Estimated by a model fitted to DFT

compound & space group & case & functional & migration barrier [eV] \\
\hline
cubic Sc$_2$O$_3$ (scandium oxide) & Ia$\bar{3}$ & diffusion of oxygen-site sulfur via oxygen vacancies, bixbyite, neutral charge state & ML-predicted hybrid DFT (HSE06) & 3.02 \\
Ge (germanium) & - & Br$_{i}$ diffusion, 1- charge state & ML-predicted hybrid DFT (HSE06) & 1.14 \\
orthorhombic YF$_3$ (yttrium fluoride) & Pnma & S$_{i}$ diffusion, orthorhombic, neutral charge state & surrogate DFT (r2SCAN) & 0.67 \\
HfZrO4 & Pc & Ar migration by the interstitial mechanism, ordered ferroelectric, charge 0 & surrogate DFT (r2SCAN) & 1.34 \\
MgO (magnesium oxide) & - & P$_{i}$ diffusion, 1+ charge state & ML-predicted DFT (r2SCAN) & 1.36 \\
tetragonal ZrSiO$_4$ (zirconium silicate) & I4$_1$/amd & Ag$_{i}$ diffusion, zircon-type, 2+ charge state & ML-predicted DFT (r2SCAN) & 0.26 \\
HfO2 & P21/c & Bi migration by the interstitial mechanism, monoclinic, charge +1 & estimated DFT (r2SCAN) & 2.09 \\
monoclinic ZrO$_2$ (zirconia) & P2$_1$/c & Te$_{i}$ diffusion, monoclinic, neutral charge state & ML-estimated hybrid DFT (HSE06) & 1.81 \\